ML-r2SCAN predicts that Cd and Ge on each other's sites in CdGeO3 in Pnma (charge: 0) has an E$_{f}$ (close antisite pair) of 3.28 eV.
ML-r2SCAN predicts that AlTiNbO$_{6}$ in Pna2$_{1}$ (temperature: 300) has an isotopically pure average lattice thermal conductivity at 300 K (r2SCAN, BTE) of 5.8 W m-1 K-1.